Formula	Space group	Case	Theory	Remark	Result
glassy Si0.53Ba0.31B0.16O1.191N0.279	-	-	ML-r2SCAN+rVV10	a learned potential made the glass	Young's modulus E 58 GPa
glassy Ge19Si21Te60	-	-	ML-r2SCAN+D3	a learned potential made the glass	ΔEf 0.05 eV atom⁻¹
Mn1 P2 Se6	R3	-	ML-r2SCAN+rVV10	-	me* 1.73 m_e
InLaO3	Pnma	La on In's site, in the growth that favours it most	ML-r2SCAN+rVV10 with HSE06 band edges	further charges may be stable	defect formation enthalpy with the Fermi energy at midgap 1.20 eV